ML-r2SCAN+U gives monoclinic Fr2SnOF4·H2O [C2/c, No. 15] an energy of formation of -2.3 eV/atom.

ML-r2SCAN+U+rVV10 predicts that monoclinic bismuth sulfate [C2/c, No. 15] has an energy of formation of -1.6 eV/atom.

ML-r²SCAN predicts that Hf15Mg9Ti5Ga3 [I4mm] has an energy of formation of -0.1 eV/atom.

ML-r²SCAN gives tetragonal Au5In10Y6Sr9 [P42/mcm, No. 132] an energy of formation of -0.7 eV/atom.